Approximate values from a learned model for possibly hypothetical materials:

With ML-r2SCAN, we obtain for Mn3Si2 [P4/mbm, no. 127] a speed of sound (transverse waves) of 4.00 km s⁻¹.

Calculations on Ti3TaPd2Al3 [P-62m, no. 189] with ML-r2SCAN yield a speed of sound (transverse waves) of 2.82 km s⁻¹.

With ML-r2SCAN, we obtain for Y6BS5 [C2/m] a speed of sound (transverse waves) of 3.65 km s⁻¹.

With ML-r2SCAN, we obtain for Ti5RhIr4 [P4/mmm, no. 123] a speed of sound (transverse waves) of 2.60 km s⁻¹.

Calculations on SrNi [P63/mmc, no. 194] with ML-r2SCAN+rVV10 yield a speed of sound (transverse waves) of 1.77 km s⁻¹.

With ML-r2SCAN, we obtain for K2SrBe2F8 [R-3m, no. 166] a speed of sound (transverse waves) of 2.63 km s⁻¹.

With ML-r2SCAN, we obtain for Ca3Hf2Mg3O10 [P-1, no. 2] a speed of sound (transverse waves) of 3.81 km s⁻¹.

Calculations on Zn4Fe4Cu6Ni15Ir5 [I4/mmm, no. 139] with ML-r2SCAN yield a speed of sound (transverse waves) of 2.73 km s⁻¹.

With ML-r2SCAN, we obtain for Hf4Fe3Rh [Pmmm, no. 47] a speed of sound (transverse waves) of 2.39 km s⁻¹.

With ML-r2SCAN+rVV10, we obtain for La4InSbP2 [P2/m, no. 10] a speed of sound (transverse waves) of 2.34 km s⁻¹.

Calculations on LaY3Sb4 [R-3m, no. 166] with ML-r2SCAN+rVV10 yield a speed of sound (transverse waves) of 2.52 km s⁻¹.

Calculations on Dy3Tm2W5Cl5O20 [P-1, no. 2] with ML-r2SCAN yield a speed of sound (transverse waves) of 2.21 km s⁻¹.